Surrogate-model predictions

silicon, extra Si atom between lattice sites immediately neighbouring the Ag-on-Si substitution by surrogate HSE06 (remark: shallow levels aren't counted) -> ε(+1/0) referenced to the valence band edge 0.67 eV
monoclinic HfO2, single Ba atom replacing Hf directly beside a single P atom replacing Hf by surrogate HSE06 (remark: shallow levels aren't counted) -> +1/-1 charge-state transition energy above the VBM 1.57 eV
HfZrO4 [Pc], Br on the O sublattice paired with F at a site normally held by O at nearest-neighbour distance, an ordered alloy by ML-estimated HSE06 (remark: shallow levels aren't counted) -> E(0/-2) − E_VBM 5.12 eV
4H-SiC, Sc at a site normally held by Si next to Ca on the Si sublattice by ML-predicted HSE06 (remark: shallow levels aren't counted) -> 0/-1 level relative to the VBM 0.77 eV